1. tetragonal Cu2CdSiSe4 (P-42m): ML-hybrid DFT (HSE06) volume 23 Å³/atom
2. tetragonal Ce3U12Ge3AuO38 (P4/mmm): ML-r2SCAN+U volume 14 Å³/atom
3. monoclinic Sb3TeSe3 (P21/m): ML-DFT (r2SCAN) volume 30 Å³/atom
4. Sr2Sb (P4/nmm): ML-r2SCAN+rVV10 volume 37 Å³/atom
5. LaSe2S (P-1): ML-r2SCAN+rVV10 volume 27 Å³/atom
6. rhombohedral Ti8Ru13Ga7 (R3m): ML-DFT (r2SCAN) volume 14 Å³/atom
7. rhombohedral Nb2Pd9W4Au9 (R-3m): ML-DFT (r2SCAN) volume 16 Å³/atom
8. rhombohedral La2ZrTe (R3m): ML-r2SCAN+rVV10 volume 31 Å³/atom
9. orthorhombic InFe7Ni23Se31 (Pca21): ML-DFT (r2SCAN) volume 19 Å³/atom
10. triclinic PbLu15W7ReO48 (P1): ML-r2SCANh volume 12 Å³/atom
11. hexagonal LaGaSn (P-6m2): ML-DFT (r2SCAN) volume 27 Å³/atom
12. orthorhombic BaPd2Ir3 (Cmcm): ML-DFT (r2SCAN) volume 19 Å³/atom
13. monoclinic MgAl2Br8 (C2/c): ML-r2SCAN+rVV10 volume 31 Å³/atom
14. RuGeS3 (C2/m): ML-r2SCAN+rVV10 volume 19 Å³/atom
15. cubic LiAl2Sn (Fm-3m): ML-DFT (r2SCAN) volume 18 Å³/atom
16. Zr6Ni16Si7 G-phase: ML-DFT (r2SCAN) volume 13 Å³/atom
17. monoclinic Ni2NbPt2 (C2/m): ML-DFT (r2SCAN) volume 14 Å³/atom
18. tetragonal BaCoSn (P4/nmm): ML-r2SCAN+rVV10 volume 28 Å³/atom
19. triclinic KInTi2O6 (P-1): ML-DFT (r2SCAN) volume 14 Å³/atom
20. monoclinic Sr2Gd2InFe2SnRu2 (P2/m): ML-DFT (r2SCAN) volume 24 Å³/atom
21. NZP-type CaZr4(PO4)6: ML-DFT (r2SCAN) volume 15 Å³/atom
22. hexagonal Sc2Fe2GeSi (P-6): ML-DFT (r2SCAN) volume 16 Å³/atom
23. Te38Zn6As (Amm2): ML-DFT (r2SCAN) volume 33 Å³/atom
24. Bi2TiO5 (Cmcm): ML-DFT (r2SCAN) volume 15 Å³/atom
25. BeI2 (Ibam): ML-r2SCAN+rVV10 volume 34 Å³/atom
26. tetragonal Na6MnZn2Ag6 (I-4m2): ML-r2SCAN+rVV10 volume 21 Å³/atom
27. trigonal MnInMoF6 (P-31c): ML-r2SCAN+U volume 18 Å³/atom
28. Nb5Zr5Bi6 (Amm2): ML-DFT (r2SCAN) volume 23 Å³/atom
29. cubic La4PdCu (F-43m): ML-DFT (r2SCAN) volume 29 Å³/atom
30. monoclinic Ga3La5O12 (Pm): ML-hybrid DFT (HSE06) volume 15 Å³/atom
31. tetragonal Pt5Au3Si2 (P4/mmm): ML-DFT (r2SCAN) volume 16 Å³/atom
32. trigonal RbCdAuS2 (P-31m): ML-r2SCAN+rVV10 volume 27 Å³/atom